Crystal, Theory, Remark, Tensile modulus [GPa]
amorphous 32.8ZrO2–31.6TeO2–13La2O3–22.6HfO2 (mol%), ML-r2SCAN+rVV10, a learned potential made the glass, 82
As20Zr80 glass, ML-r2SCAN+rVV10, a learned potential made the glass, 96
amorphous Si0.36Mg0.25La0.24Al0.15O0.637N0.612, ML-r2SCAN+rVV10, a learned potential made the glass, 122
amorphous As4Te57Ge39, ML-r2SCAN+rVV10, a learned potential made the glass, 24.8
amorphous 65.9TiO2–24.2ZrO2–9.9La2O3 (mol%), ML-r2SCAN+rVV10, a learned potential made the glass, 116
Ni27W39B26P8 glass, ML-r2SCAN meta-GGA, a learned potential made the glass; the modulus is about 15% above a fully relaxed glass's, 224
Zr68W17B11Hf4 glass, ML-r2SCAN meta-GGA, a learned potential made the glass; the modulus is about 15% above a fully relaxed glass's, 86
amorphous La9As6Te73Se12, ML-r2SCAN+rVV10, a learned potential made the glass, 20.7
amorphous 91ZnO–9GeO2 (mol%), ML-r2SCAN+rVV10, a learned potential made the glass, 86
Fe44Nb33Ta23 glass, ML-r2SCAN meta-GGA, a learned potential made the glass; the modulus is about 15% above a fully relaxed glass's, 127
amorphous NbO1.637N0.575, ML-r2SCAN+rVV10, a learned potential made the glass, 103
amorphous Co54N46, ML-r2SCAN meta-GGA, a learned potential made the glass; the modulus is about 15% above a fully relaxed glass's, 125
amorphous Si0.48Bi0.3Zr0.22O0.537N0.876, ML-r2SCAN+rVV10, a learned potential made the glass, 114
amorphous 47.6Al2O3–38.7SiO2–13.7Y2O3 (mol%), ML-r2SCAN+rVV10, a learned potential made the glass, 116
amorphous In11Ga9S80, ML-r2SCAN+rVV10, a learned potential made the glass, 20.3
amorphous Te70P30 oxide, ML-r2SCAN+rVV10, a learned potential made the glass, 48.6
amorphous Ca63Ti16Zr13Ni8, ML-r2SCAN meta-GGA, a learned potential made the glass; the modulus is about 15% above a fully relaxed glass's, 23.0
amorphous 66.7SiO2–24.7Na2O–8.7B2O3 (mol%), ML-r2SCAN+rVV10, a learned potential made the glass, 45.3
amorphous 66Ta2O5–31Al2O3–3Nb2O5 (mol%), ML-r2SCAN+rVV10, a learned potential made the glass, 97
amorphous 60.9HfO2–30.4SiO2–8.7Sc2O3 (mol%), ML-r2SCAN+rVV10, a learned potential made the glass, 119
amorphous 28.4Ta2O5–36.9TiO2–13.5La2O3–21.3BaO (mol%), ML-r2SCAN+rVV10, a learned potential made the glass, 80
amorphous H52C17Si19O12 at 2.329 g/cm³, ML-r2SCAN+rVV10, a learned potential made the glass, 115
amorphous 35.1Ga2O3–50SnO2–14.9HfO2 (mol%), ML-r2SCAN+rVV10, a learned potential made the glass, 131
amorphous Si20Ge6Se63Te11, ML-r2SCAN+rVV10, a learned potential made the glass, 12.7
Co71Fe19Ta10 glass, ML-r2SCAN meta-GGA, a learned potential made the glass; the modulus is about 15% above a fully relaxed glass's, 165
amorphous In56H16Fe16N12 at 1.944 g/cm³, ML-r2SCAN+rVV10, a learned potential made the glass, 58
amorphous C93H7 at 2.551 g/cm³, ML-r2SCAN+rVV10, a learned potential made the glass, 392
amorphous Ge45Te19Se36, ML-r2SCAN+rVV10, a learned potential made the glass, 26.2
amorphous Bi45Pb31Al24 oxide, ML-r2SCAN+rVV10, a learned potential made the glass, 41.2
Fe25Ni60Co15 glass, ML-r2SCAN meta-GGA, a learned potential made the glass; the modulus is about 15% above a fully relaxed glass's, 138
Zr58Al42 glass (mass density 2.686 g cm⁻³), ML-r2SCAN+rVV10, a learned potential made the glass, 122
amorphous 53.8In2O3–32.3GeO2–13.8SnO2 (mol%), ML-r2SCAN+rVV10, a learned potential made the glass, 103